NiSb2(101) deposited on ferroelectric orthorhombic ZrO2(100) | ML-r2SCAN+rVV10 (remark: this method failed a lab check) | work of separation per unit area 0.50 J/m2
NiMnSb(100) deposited on Cu2ZnSnS4(100) | ML-r2SCAN+rVV10 (remark: this method failed a lab check) | work of separation per unit area 2.16 J/m2
NiAl(110) deposited on Rh(110) | ML-r2SCAN+rVV10 (remark: this method failed a lab check) | work of separation per unit area 4.29 J/m2
Al(111) deposited on Ca2Al2O5(110), fit 2 | ML-r2SCAN+rVV10 (remark: this method failed a lab check) | work of separation per unit area 1.04 J/m2
RhSi(111) deposited on MnAs(10-10), fit 2 | ML-r2SCAN+rVV10 (remark: this method failed a lab check) | work of separation per unit area 2.13 J/m2
P-4m2 HgCdTe2(100) [zincblende (110)] on R-3m Sb2Te2Se(0001) | ML-r2SCAN+rVV10 (remark: this method failed a lab check) | work of separation per unit area 0.22 J/m2
CaSe(100) deposited on YbIn(110) | ML-r2SCAN+rVV10 (remark: this method failed a lab check) | work of separation per unit area 0.81 J/m2
P63/mmc Hf(10-11) on Cmcm HfTe5(010) | ML-r2SCAN+rVV10 (remark: this method failed a lab check) | work of separation per unit area 1.93 J/m2
Au(100) deposited on Ni2In3(0001) | ML-r2SCAN+rVV10 (remark: this method failed a lab check) | work of separation per unit area 2.32 J/m2
GaSb(100) deposited on LaSF(101), fit 2 | ML-r2SCAN+rVV10 (remark: this method failed a lab check) | work of separation per unit area 0.69 J/m2
NaLuS2(10-14) deposited on ZnSe(100), fit 2 | ML-r2SCAN+rVV10 (remark: this method failed a lab check) | work of separation per unit area 0.77 J/m2
TbMg(110) deposited on TiC(100) | ML-r2SCAN+rVV10 (remark: this method failed a lab check) | work of separation per unit area 2.55 J/m2